At the ML-HSE06 on a learned potential's paths level, N migration by the vacancy mechanism in DyTaN2S [P3m1] (charge: -3, path: the easiest) shows an E_mig of 1.47 eV. According to ML-r²SCAN, Ho on InP(110) has an interface energy of -3.78 J/m2. At the ML-r²SCAN with HSE06's shift level, amorphous Si28As8Se54S10 (at.%) (remark: a learned potential made the glass; this method failed a lab check) shows a predicted band gap energy by the Tauc method of 2.35 eV. At the ML-r²SCAN level, the Ba3Ir–amorphous HfO2 interface, with 7 interfacial O atoms per nm² (remark: a learned potential made the glass) shows an unrelaxed W_ad of 2.66 J/m2. According to ML-r²SCAN, NiZn4O5 [Cmc2_1] has a static dielectric constant of 9.5. At the ML-r²SCAN level, the Au host with Ir solute at T = 550 K shows a Gibbs energy of GB segregation of -0.06 eV. At the ML-r²SCAN+rVV10 level, 1L ZrSe2 contacted by Nb(110) shows a work per unit area to rigidly separate the interface of 2.16 J/m2. According to ML-r²SCAN+rVV10 with HSE06 band edges, Ti(0001) on Sc2Si2O7(110) (thortveitite structure) has an n-type barrier height of 1.41 eV.